Surrogate-model predictions

| Formula | Symmetry | Case | Theory | Remark | Result |
|---|---|---|---|---|---|
| ferroelectric orthorhombic HfO2 | - | substitutional Zr on the Hf site in the first coordination shell of Fe occupying one Hf site | ML-estimated HSE06 | shallow levels aren't counted | transition level above valence band (+1/0) 0.89 eV |
| Hf0.5Zr0.5O2 in hafnia's polar orthorhombic form, with Hf and Zr in alternate (001) planes | - | nearest-neighbour configuration of an interstitial Na atom and Be occupying one Hf site | ML-estimated HSE06 | shallow levels aren't counted | transition level above valence band (+1/-1) 1.11 eV |
| wurtzite AlN | P63mc | nearest-neighbour configuration of one Ca atom in place of a host Al atom and one W atom in place of a host Al atom | estimated HSE06 | shallow levels aren't counted | transition level above valence band (+2/+1) 2.12 eV |
| C | Fd-3m | complex of a single N atom replacing C and F substituting for C at nearest-neighbour separation | ML-HSE06 | shallow levels aren't counted | transition level above valence band (0/-1) 3.73 eV |